{"compound": "bilayer of Ca3In2S6", "method": "ML-r2SCAN+rVV10", "remark": "this method failed a lab check", "W_sep [J/m2]": 0.36}
{"compound": "Sc6NiPo2Pd3N8", "space_group": "P213, #198", "method": "ML-HSE06", "predicted band gap [eV]": 0.7}
{"compound": "MgPtF6", "space_group": "P-1", "method": "ML-r2SCAN", "heat of formation [eV per atom]": -2.4}
{"compound": "In2P3N7", "space_group": "P-421m, #113", "system": "at 300 K", "method": "ML-r2SCAN", "isotopically pure lattice thermal conductivity [W m-1 K-1]": 2.4}
{"compound": "AlPd4Li3", "space_group": "Im-3m, #229", "method": "ML-r2SCAN", "heat of formation [eV per atom]": -0.6}
{"compound": "ThAs(100)", "space_group": "Fm-3m, #225", "method": "ML-r2SCAN", "electron work function [eV]": 3.0}
{"compound": "amorphous HfPOx (Hf:P = 80:20)", "method": "ML-r2SCAN+rVV10", "remark": "a learned potential made the glass", "elastic modulus (E) [GPa]": 118}
{"compound": "CuZnGaSe3", "space_group": "Cm", "system": "Li on Zn's site", "method": "ML-r2SCAN with HSE06 band edges", "remark": "further charges may be stable", "(−/0) CTL above the VBM [eV]": 0.1}
{"compound": "Ta2ZrC3(001)", "space_group": "Fddd, #70", "method": "ML-BEEF-vdW, on RPBE's structures", "H adsorption energy (BEEF-vdW) [eV]": 0.1}
{"compound": "amorphous LuPOx (Lu:P = 81:19)", "method": "ML-r2SCAN+rVV10", "remark": "a learned potential made the glass", "density (d) [g/cm3]": 8.0}
{"compound": "AlInCu2S4", "space_group": "I-42m, #121", "system": "substitutional Zr on the Al site", "method": "ML-HSE06", "remark": "further charges may be stable", "(0/+) CTL above the VBM [eV]": 1.4}
{"compound": "La0.5Bi0.5Ga0.25Sc0.75O3/BaSn0.25Ti0.75O3 on Sr0.5Pb0.5HfO3(001)", "method": "an ML model of a dielectric-dependent hybrid + spin-orbit coupling", "remark": "this method failed a lab check", "valence band lineup (first layer measured from the second layer) [eV]": 0.7}
{"compound": "P63/mmc AuSn (10-11)/P2/c InTaO4 (010) stack", "method": "ML-r2SCAN+rVV10", "remark": "this method failed a lab check", "ideal work of separation [J/m2]": 0.9}
{"compound": "Co9Ge4B2(001)", "space_group": "I-42m, #121", "method": "ML-r2SCAN", "surface energy σ [J/m2]": 1.6}
{"compound": "BiCa2Li35I8Cl28", "space_group": "P-1, #2", "system": "at 300 K", "method": "ML-r2SCAN", "isotopically pure lattice thermal conductivity [W m-1 K-1]": 0.9}
{"compound": "C2/c Ta2O5 (110)/P63mc AlN (10-10)", "method": "ML-r2SCAN+rVV10 with HSE06 band edges", "valence band lineup (film measured from the substrate) [eV]": -1.3}
{"compound": "Ca3Al3NbTi2O14", "space_group": "P321", "system": "La on Ca's site, in the growth that favours it most", "method": "ML-r2SCAN with HSE06 band edges", "remark": "further charges may be stable", "formation energy (EF = Eg/2) [eV]": -1.4}
{"compound": "CaGa3Hf2(001)", "space_group": "Cmmm, #65", "method": "ML-r2SCAN", "electron work function [eV]": 3.1}
{"compound": "MgAgCaF6", "space_group": "P42nm, #102", "method": "ML-r2SCAN", "remark": "without LO-TO splitting", "top zone-centre optical mode [cm^-1]": 510}
{"compound": "AcPd2Zn9", "space_group": "I41/amd", "system": "neutral Zn vacancy, Zn-rich", "method": "ML-r2SCAN", "formation energy [eV]": 1.0}
{"compound": "Bi8Ba2O11(110)", "space_group": "I4/mmm, #139", "method": "ML-r2SCAN", "adsorption energy E_ads of F at the r2SCAN level [eV]": -1.4}
{"compound": "AuAg2PO4", "space_group": "P1, #1", "method": "ML-r2SCAN", "high-frequency dielectric constant ε∞ (r2SCAN)": 4.9}
{"compound": "a-SiO2/a-HfO2 heterostructure with a ternary oxide interlayer of 75 cation% Ti and 25 cation% Ho", "method": "ML-r2SCAN", "remark": "a learned potential made the glass; this method failed a lab check; the HfO2 is largely crystalline", "threshold-voltage change (ΔVTH) [V]": -0.11}
{"compound": "Zn3Pt4Ti2", "space_group": "C2/m, #12", "method": "ML-r2SCAN", "shear modulus G [GPa]": 68}
{"compound": "Ca2SiO4", "space_group": "Pnma, #62", "system": "substitutional N on the O site, in the growth that favours it most", "method": "ML-r2SCAN with HSE06 band edges", "remark": "further charges may be stable", "formation energy (EF = Eg/2) [eV]": 2.0}
{"compound": "PdNiO4", "space_group": "P-1", "method": "ML-HSE06", "predicted band gap [eV]": 1.5}
{"compound": "CuLa4As2", "space_group": "P-4m2, #115", "method": "ML-r2SCAN+rVV10", "bulk modulus B0 [GPa]": 58}
{"compound": "interface of β-Ga1.5Al0.5O3 with β-Al1.25In0.5Ga0.25O3, pseudomorphic on β-Al0.25Ga1.75O3(010)", "method": "an ML model of a dielectric-dependent hybrid + spin-orbit coupling", "remark": "this method failed a lab check", "conduction band lineup (second layer measured from the first layer) [eV]": -0.1}
{"compound": "GaSm4SbS9", "space_group": "Aea2, #41", "method": "ML-HSE06", "high-frequency dielectric constant": 6.7}
{"compound": "PbTiO3/AgNbO3 on NdGaO3(001)", "method": "an ML model of a dielectric-dependent hybrid + spin-orbit coupling", "remark": "this method failed a lab check", "valence band lineup (first layer measured from the second layer) [eV]": 0.2}
{"compound": "I4/mmm Sr2TiO4 (001)/Fm-3m NaBr (100)", "method": "ML-r2SCAN+rVV10 with HSE06 band edges", "valence band lineup (film measured from the substrate) [eV]": 0.7}
{"compound": "Y2PbS4", "space_group": "C2, #5", "method": "ML-r2SCAN+rVV10", "mh* [m_e]": 1.0}